Estimates for ideal, clean interfaces

At the ML-estimated r²SCAN+rVV10 level, the Pnma IrGe (101)/P-62m CaAgP (10-10) interface (remark: this method failed a lab check: work of separation) shows a work of separation of 2.16 J m⁻².
At the ML-estimated r²SCAN+rVV10 level, the I41/amd Mo2N (100)/Im-3m Mo (111) interface shows a work of separation of 4.05 J m⁻².
At the ML-estimated r²SCAN+rVV10 level, the P-3m1 TiSe2 (0001)/R-3m Sb (0001) interface shows a work of separation of 0.36 J m⁻².
At the ML-estimated r²SCAN+rVV10 level, the I4/m Ti4O5 (100)/Cmcm Pd3Te2 (110) interface shows a work of separation of 2.51 J m⁻².
At the ML-estimated r²SCAN+rVV10 level, the Fm-3m K2Te (110)/R-3 CaSnO3 (10-14) interface shows a work of separation of 0.89 J m⁻².
At the ML-estimated r²SCAN+rVV10 level, the Pm-3m NdCd (110)/Pnma SrCaSn (100) interface (remark: this method failed a lab check: work of separation) shows a work of separation of 1.15 J m⁻².
At the ML-estimated r²SCAN+rVV10 level, the R-3m TlBiS2 (01-12)/P21/c As2S3 (010) interface shows a work of separation of 0.33 J m⁻².
At the ML-estimated r²SCAN+rVV10 level, the P-3m1 PtTe2 (0001)/Pnma Ru2Si (001) interface shows a work of separation of 1.58 J m⁻².
According to ML-estimated r²SCAN+rVV10, R-3m RbTbS2(0001) on Fddd BaAu2P4(001) has a work of separation of 0.25 J m⁻².
According to ML-estimated r²SCAN+rVV10, the P-62m Pd2Si (0001)/F-43m GaN (111)B interface (remark: this method failed a lab check: work of separation) has a work of separation of 3.05 J m⁻².
At the ML-estimated r²SCAN+rVV10 level, Fm-3m Rh2P(111) on I4/mmm Gd2BiO2(101) shows a work of separation of 1.61 J m⁻².
According to ML-estimated r²SCAN+rVV10, the NbN (001) (rock salt structure)–Pt (001) interface (remark: this method has passed no lab check, and failed one on pairs that react) has a work of separation of 3.69 J m⁻².
According to ML-estimated r²SCAN+rVV10, the Cmcm ZrGe2 (010)/Pm-3m CsPbCl3 (100) interface (remark: this method failed a lab check: work of separation) has a work of separation of 0.93 J m⁻².
At the ML-estimated r²SCAN+rVV10 level, Im-3m Ta(110) on P4/nmm AcOCl(001) (remark: this method failed a lab check: work of separation) shows a work of separation of 0.68 J m⁻².
According to ML-estimated r²SCAN+rVV10, the Fm-3m HfN (100)/Pnma Ni2Si (100) interface has a work of separation of 3.55 J m⁻².
At the ML-estimated r²SCAN+rVV10 level, the P63/mmc Ti2GaC (0001)/P4/mbm RbAlF4 (100) interface (remark: this method failed a lab check: work of separation) shows a work of separation of 1.01 J m⁻².
According to ML-estimated r²SCAN+rVV10, C2/m TaAs2(10-1) on I41md NbP(001) has a work of separation of 3.31 J m⁻².
According to ML-estimated r²SCAN+rVV10, the Pm-3m ScPd3 (111)/R-3m Bi4Se3 (0001) interface has a work of separation of 1.38 J m⁻².
According to ML-estimated r²SCAN+rVV10, P63/mcm Zr5Ge3(0001) on F-43m GaAs(111)B (remark: this method failed a lab check: work of separation) has a work of separation of 2.59 J m⁻².
At the ML-estimated r²SCAN+rVV10 level, the P4/mmm Sr2Nb5O9 (001)/Fm-3m Rb2Se (111) interface (remark: this method failed a lab check: work of separation) shows a work of separation of 0.39 J m⁻².
At the ML-estimated r²SCAN+rVV10 level, the C2/m Pt3Si (11-1)/I4/mcm Pt3Ge (211) interface shows a work of separation of 3.22 J m⁻².
According to ML-estimated r²SCAN+rVV10, the P63/mcm Sc5Ge3 (0001)/P-3m1 Li2CeP2 (0001) interface (remark: this method failed a lab check: work of separation) has a work of separation of 1.47 J m⁻².
At the ML-estimated r²SCAN+rVV10 level, the P63/mmc Zr (10-11)/Pm-3m Sc3InN (110) interface shows a work of separation of 2.61 J m⁻².
At the ML-estimated r²SCAN+rVV10 level, Fd-3m ZrMo2(100) on Fm-3m Al(110) shows a work of separation of 4.21 J m⁻².
According to ML-estimated r²SCAN+rVV10, Cmcm ZrSi2(021) on Pm-3m MgAu(110) has a work of separation of 1.9 J m⁻².
According to ML-estimated r²SCAN+rVV10, the C2/c BiVO4 (110)/Pna21 MgSiN2 (120) interface has a work of separation of 1.56 J m⁻².
At the ML-estimated r²SCAN+rVV10 level, Be(0001) on ZrSi2(001) (C49 structure) (remark: this method has passed no lab check, and failed one on pairs that react) shows a work of separation of 2.29 J m⁻².
According to ML-estimated r²SCAN+rVV10, the P6/mmm YSi2 (11-20)/Fm-3m K2O (111) interface (remark: this method failed a lab check: work of separation) has a work of separation of 0.37 J m⁻².
According to ML-estimated r²SCAN+rVV10, the Fm-3m Pd (110)/R-3m NaInSe2 (10-14) interface (remark: this method failed a lab check: work of separation) has a work of separation of 1.74 J m⁻².
At the ML-estimated r²SCAN+rVV10 level, the I4/mmm Pt2Si (100)/R-3m KPrO2 (0001) interface (remark: this method failed a lab check: work of separation) shows a work of separation of 0.64 J m⁻².
At the ML-estimated r²SCAN+rVV10 level, the Fm-3m Rh (100)/Pnma Sb2S3 (101) interface (remark: this method failed a lab check: work of separation) shows a work of separation of 2.85 J m⁻².
According to ML-estimated r²SCAN+rVV10, the Cmcm BaPd (010)/P63/mmc Tb (10-10) interface has a work of separation of 1.19 J m⁻².